{"compound": "Ir₃Ge₇(100) (Im-3m)/YTaO₄(010) (P2/c)", "method": "ML-r2SCAN+rVV10", "remark": "this method failed a lab check", "work of separation [J/m²]": 0.7}
{"compound": "CaAgP(10-10) (P-62m)/RbYS₂(0001) (R-3m)", "method": "ML-r2SCAN+rVV10", "remark": "this method failed a lab check", "work of separation [J/m²]": 0.6}
{"compound": "KSnAs(10-10) (P6₃mc)/CdS(10-10) (P6₃mc)", "method": "ML-r2SCAN+rVV10", "remark": "this method failed a lab check", "work of separation [J/m²]": 0.6}
{"compound": "Cu₂GeSe₃(010) (Cc)/Mg₂Sn(110) (Fm-3m)", "method": "ML-r2SCAN+rVV10", "remark": "this method failed a lab check", "work of separation [J/m²]": 1.0}
{"compound": "Ta₅Si₃(110) (I4/mcm)/Cu(100) (Fm-3m), lattice match 2", "method": "ML-r2SCAN+rVV10", "remark": "this method failed a lab check", "work of separation [J/m²]": 3.9}
{"compound": "P4/nmm PrOI(001) on P-3m1 SrMg2Bi2(0001), fit 3", "method": "ML-r2SCAN+rVV10", "remark": "this method failed a lab check", "work of separation [J/m²]": 0.2}
{"compound": "IrSi(101) (Pnma)/SrAg(110) (Pm-3m)", "method": "ML-r2SCAN+rVV10", "remark": "this method failed a lab check", "work of separation [J/m²]": 2.3}
{"compound": "MgAu(111) (Pm-3m)/AgScSe₂(0001) (P-3m1)", "method": "ML-r2SCAN+rVV10", "remark": "this method failed a lab check", "work of separation [J/m²]": 1.4}
{"compound": "Fm-3m Au(111) on Cmc21 Ge2ON2(100)", "method": "ML-r2SCAN+rVV10", "remark": "this method failed a lab check", "work of separation [J/m²]": 1.8}
{"compound": "IrO₂(101) (P4₂/mnm)/KAgO(101) (I4/mmm)", "method": "ML-r2SCAN+rVV10", "remark": "this method failed a lab check", "work of separation [J/m²]": 1.0}
{"compound": "TiAl(110) (P4/mmm)/YSi(001) (Cmcm)", "method": "ML-r2SCAN+rVV10", "remark": "this method failed a lab check", "work of separation [J/m²]": 2.2}
{"compound": "MgF₂(110) (P4₂/mnm)/InNbO₄(010) (P2/c)", "method": "ML-r2SCAN+rVV10", "remark": "this method failed a lab check", "work of separation [J/m²]": 0.7}
{"compound": "LaTe(100) (Fm-3m)/Sr₃SiO(010) (Pnma)", "method": "ML-r2SCAN+rVV10", "remark": "this method failed a lab check", "work of separation [J/m²]": 0.8}
{"compound": "BaCu₂S₂(001) (Pnma)/ZnS(10-10) (P6₃mc) [4H polytype]", "method": "ML-r2SCAN+rVV10", "remark": "this method failed a lab check", "work of separation [J/m²]": 1.0}
{"compound": "Fm-3m NaBr(100) on I-42d CuInS2(101)", "method": "ML-r2SCAN+rVV10", "remark": "this method failed a lab check", "work of separation [J/m²]": 0.3}
{"compound": "Mo₅Si₃(100) (I4/mcm)/BaTiO₃(100) (P4mm)", "method": "ML-r2SCAN+rVV10", "remark": "this method failed a lab check", "work of separation [J/m²]": 2.1}
{"compound": "MnIr(110) (P4/mmm)/Ge(111) (Fd-3m)", "method": "ML-r2SCAN+rVV10", "remark": "this method failed a lab check", "work of separation [J/m²]": 3.1}
{"compound": "Mg₃P₂O₈(011) (P2₁/c)/GaGeTe(0001) (R-3m)", "method": "ML-r2SCAN+rVV10", "remark": "this method failed a lab check", "work of separation [J/m²]": 0.2}
{"compound": "GaN(110) (F-43m)/WSe₂(0001) (P6₃/mmc)", "method": "ML-r2SCAN+rVV10", "remark": "this method failed a lab check", "work of separation [J/m²]": 0.4}
{"compound": "KBr(110) (Fm-3m)/VTc(110) (Pm-3m)", "method": "ML-r2SCAN+rVV10", "remark": "this method failed a lab check", "work of separation [J/m²]": 0.8}
{"compound": "GdTaO₄(001) (P2/c)/TiN(100) (Fm-3m)", "method": "ML-r2SCAN+rVV10", "remark": "this method failed a lab check", "work of separation [J/m²]": 1.4}
{"compound": "CaHBr(001) (P4/nmm)/HfO₂(111) (Fm-3m)", "method": "ML-r2SCAN+rVV10", "remark": "this method failed a lab check", "work of separation [J/m²]": 0.3}
{"compound": "TaC(100) (Fm-3m)/SnSe(111) (Cmcm)", "method": "ML-r2SCAN+rVV10", "remark": "this method failed a lab check", "work of separation [J/m²]": 0.9}
{"compound": "In(101) (I4/mmm)/NbGe₂(0001) (P6₂22)", "method": "ML-r2SCAN+rVV10", "remark": "this method failed a lab check", "work of separation [J/m²]": 1.8}
{"compound": "InNbO₄(010) (P2/c)/ScAl₃(100) (Pm-3m)", "method": "ML-r2SCAN+rVV10", "remark": "this method failed a lab check", "work of separation [J/m²]": 2.2}
{"compound": "K₂PtCl₄(001) (P4/mmm)/K₃P(0001) (P6₃/mmc)", "method": "ML-r2SCAN+rVV10", "remark": "this method failed a lab check", "work of separation [J/m²]": 0.6}
{"compound": "Pnma Co2Si(001) on P63mc ZnO(0001)B, fit 3", "method": "ML-r2SCAN+rVV10", "remark": "this method failed a lab check", "work of separation [J/m²]": 2.4}
{"compound": "Ta₅Si₃(110) (I4/mcm)/Ru(0001) (P6₃/mmc)", "method": "ML-r2SCAN+rVV10", "remark": "this method failed a lab check", "work of separation [J/m²]": 5.4}
{"compound": "Ta(110) (Im-3m)/Mg(10-10) (P6₃/mmc)", "method": "ML-r2SCAN+rVV10", "remark": "this method failed a lab check", "work of separation [J/m²]": 2.6}
{"compound": "P-3m1 PtS2(0001) on F-43m ZnSe(111)A", "method": "ML-r2SCAN+rVV10", "remark": "this method failed a lab check", "work of separation [J/m²]": 0.4}
{"compound": "FeSe₂(101) (Pnnm)/BaWO₄(001) (I4₁/a)", "method": "ML-r2SCAN+rVV10", "remark": "this method failed a lab check", "work of separation [J/m²]": 0.5}
{"compound": "WP₂(010) (Cmc2₁)/V₆Si₅(011) (Ibam)", "method": "ML-r2SCAN+rVV10", "remark": "this method failed a lab check", "work of separation [J/m²]": 2.7}